Estimated by a model fitted to DFT

monoclinic ZrO2, N on O's site next to interstitial O; ML-HSE06 (remark: shallow levels aren't counted); transition level below conduction band (+5/+3) 4.39 eV